Properties predicted by machine learning for real and hypothetical materials (not calculations)

Li5V3O6F2 (space group No. 51) | ML-r2SCAN+U+rVV10 | c-axis hole effective mass: 19.6 mₑ
CsKRb2Te2 (space group No. 99) | ML-r2SCAN+rVV10 | c-axis hole effective mass: 4.4 mₑ
Ag4AtClF2 (space group No. 59) | ML-r²SCAN | c-axis hole effective mass: 3.1 mₑ
Y3PdGaS7 (space group P63) | ML-r²SCAN | c-axis hole effective mass: 2.58 mₑ